# Machine-learning estimates for possibly hypothetical materials

When amorphous Al52Mg23Mo18Nb7 oxide is calculated with ML-r2SCAN+rVV10 (remark: a learned potential made the glass), the density (d) is 3.9 g/cm³.

We ran ML-r2SCAN+rVV10 on non-crystalline Sc–P–O (28.2 at.% Sc, 8.4 at.% P and 63.4 at.% O) (remark: a learned potential made the glass) and found that its density (d) is 3.5 g/cm³.

When non-crystalline AsSbSeS (atomic ratio As:Sb:Se:S = 25:25:34:16) is calculated with ML-r2SCAN+rVV10 (remark: a learned potential made the glass), the density (d) is 4.7 g/cm³.

We ran ML-r2SCAN+rVV10 on amorphous Hf90Si10 oxynitride with 41% N (remark: a learned potential made the glass) and found that its density (d) is 9.4 g/cm³.

When non-crystalline Si–La–B–O–N (26.1 at.% Si, 10.4 at.% La, 3.6 at.% B, 32.9 at.% O and 26.9 at.% N) is calculated with ML-r2SCAN+rVV10 (remark: a learned potential made the glass), the density (d) is 3.9 g/cm³.

We ran ML-r2SCAN+rVV10 on non-crystalline La–Nb–Ta–O (27.7 at.% La, 5.1 at.% Nb, 3.6 at.% Ta and 63.5 at.% O) (remark: a learned potential made the glass) and found that its density (d) is 6.3 g/cm³.

When amorphous Si87Sr7B6 oxide is calculated with ML-r2SCAN+rVV10 (remark: a learned potential made the glass), the density (d) is 2.4 g/cm³.

We ran ML-r2SCAN+rVV10 on non-crystalline Ta–Zn–Zr–O (22 at.% Ta, 6.7 at.% Zn, 3.2 at.% Zr and 68.1 at.% O) (remark: a learned potential made the glass) and found that its density (d) is 7.3 g/cm³.

When non-crystalline Si–B–Ti–O–N (34.2 at.% Si, 2.3 at.% B, 1.9 at.% Ti, 33.2 at.% O and 28.3 at.% N) is calculated with ML-r2SCAN+rVV10 (remark: a learned potential made the glass), the density (d) is 2.7 g/cm³.

When non-crystalline Zr–Y–La–O (18.5 at.% Zr, 10.9 at.% Y, 6.9 at.% La and 63.7 at.% O) is calculated with ML-r2SCAN+rVV10 (remark: a learned potential made the glass), the density (d) is 5.6 g/cm³.

When a-ZrP (atomic ratio Zr:P = 91:9) is calculated with ML-DFT (r2SCAN) (remark: a learned potential made the glass), the density (d) is 6.4 g/cm³.

When non-crystalline Ti–Al–Nb–O (19.8 at.% Ti, 7.4 at.% Al, 6.4 at.% Nb and 66.5 at.% O) is calculated with ML-r2SCAN+rVV10 (remark: a learned potential made the glass), the density (d) is 4.0 g/cm³.

When non-crystalline GaGeAsSe (atomic ratio Ga:Ge:As:Se = 5:14:41:40) is calculated with ML-r2SCAN+rVV10 (remark: a learned potential made the glass), the density (d) is 4.6 g/cm³.

When a-CuNiHf (atomic ratio Cu:Ni:Hf = 49:38:13) is calculated with ML-DFT (r2SCAN) (remark: a learned potential made the glass), the density (d) is 10.3 g/cm³.

When amorphous Sn39In33Ga28 oxide is calculated with ML-r2SCAN+rVV10 (remark: a learned potential made the glass), the density (d) is 6.4 g/cm³.

When non-crystalline AlTeSe (atomic ratio Al:Te:Se = 21:12:67) is calculated with ML-r2SCAN+rVV10 (remark: a learned potential made the glass), the density (d) is 4.3 g/cm³.